Fe3BeHo6S6 (P21/m) by ML-r2SCAN meta-GGA => bulk elastic modulus 86 GPa
V3CoO8 (13-1) (P1), from the bulk band edges by ML-r2SCAN+U => ionisation energy 6.5 eV
Ti2Pd3 contact to AlSb(001) by ML-r2SCAN meta-GGA => areal energy density of the interface 0.2 J m⁻²
BL AuSe by ML-r2SCAN+rVV10 (remark: this method failed a lab check) => work of adhesion 0.40 J m⁻²
Zn in the Ni matrix (T = 550 K) by ML-r2SCAN meta-GGA => GB segregation free energy -0.2 eV
amorphous SiO2/HfO2 with a mixed-oxide dipole layer (75% Ba, 25% Mo) by ML-r2SCAN meta-GGA (remark: a learned potential made the glass; this method failed a lab check; the HfO2 is largely crystalline) => ΔVth -1.15 V
Be3Ti/amorphous HfO2 interface, with 4.5 interfacial O atoms per nm² by ML-r2SCAN meta-GGA (remark: a learned potential made the glass; this method failed a lab check) => effective work function (EWF) 3.7 eV
amorphous Sn69Zr14Sb9Zn8 oxide by ML-r2SCAN+rVV10 (remark: a learned potential made the glass) => tensile modulus 125 GPa
Pb(111)/Ta3N5(011) (pseudobrookite type) interface by ML-r2SCAN+rVV10 with HSE06 band edges => n-type SBH 0.0 eV
Ag4Al6Mg5Tb2Ge2 (P63mc) by ML-r2SCAN meta-GGA => bulk elastic modulus 78 GPa
Y8Si4S3 (C2/m) by ML-r2SCAN meta-GGA => ħω_p 2.3 eV
CsNaSe (P4/nmm), (001) surface by ML-r2SCAN+rVV10 => ionisation energy 2.7 eV